Estimated by a model fitted to DFT

Within ML-r2SCAN+rVV10, the YbPd (111)/CaMg₂As₂ (0001) interface (remark: this method failed a lab check: work of separation) is found to have an interface separation energy of 1.5 J/m2.

Within ML-r2SCAN+rVV10, the V₂C (110)/V₃Sn (100) interface is found to have an interface separation energy of 4.8 J/m2.

the LiTl (100)/MoSi₂ (001) interface was studied in ML-r2SCAN+rVV10, where its interface separation energy equals 1.8 J/m2.

Within ML-r2SCAN+rVV10, the VIr₃ (110)/Li₂AgSb (110) interface (remark: this method failed a lab check: work of separation) is found to have an interface separation energy of 3 J/m2.

Within ML-r2SCAN+rVV10, the GaP (110)/Ca₃BiN (110) interface is found to have an interface separation energy of 0.9 J/m2.

Within ML-r2SCAN+rVV10, C2/m Ni3Sn4(001) on Pm-3m FeCo(110) is found to have an interface separation energy of 3.1 J/m2.

Within ML-r2SCAN+rVV10, the VB₂ (101̄1)/Fe₃Si (100) interface is found to have an interface separation energy of 4.4 J/m2.

Within ML-r2SCAN+rVV10, the Hf₃AlN (001)/Ge (110) interface (remark: this method failed a lab check: work of separation) is found to have an interface separation energy of 2.7 J/m2.